Estimates, from a fitted model

# ML-estimated Debye characteristic temperature [kelvins]; ML-estimated highest phonon frequency [cm⁻¹]; ML-estimated atomic volume [Å³]; ML-estimated incompressibility [GPa]
YbNb₃S₆ | 336 412 19.13 95
Hf₀.₅₇Zr₀.₄₃V₂ | 223 287 16.82 124
Hf2GaC | 393 583 16.01 161
Ga₃Ta₂ (space group P3̄m1) | 342 285 16.35 157
GaNi₃Sb | 308 289 13.97 139
CeFe₄S₁₂ (space group Im3̄) | 448 475 16.87 83
CoN₀.₉₈O₀.₀₂ | 437 649 9.65 200
LaHgPO | 233 462 20.1 72
Mg₃Sb₁.₉₉Se₀.₀₁ | 229 248 26.3 38.6
HoSi₂CW₂ | 360 651 15.05 195
Te₄S₃ | 160 304 28.7 17.0
Nb₃Ga₀.₅Sn₀.₅ (space group Pm3̄n) | 270 231 17.83 172
Mn₄Ir₂O | 343 415 13.09 160
SrTlPd₄ (space group F4̄3m) | 223 221 18.90 108
Ga₂B₂Co | 502 711 10.75 160
LaMgGe₂ | 328 269 22.8 69
BaCoSi₃ (space group I4mm) | 401 379 18.44 79
S₂Rh₃B | 337 680 13.54 177
CdCu2GeLi2Se2 | 278 366 18.66 57
GdIrIn₄ | 219 197 22.4 87
Co₁.₂₅Ge₀.₀₁Si₀.₉₉ | 554 456 11.40 200
PrHo₂ | 168 133 31.9 37.8
Zr3CrS6 (space group P6322) | 373 369 19.71 77
Yb₅AgPb₃ | 148 149 28.5 45.7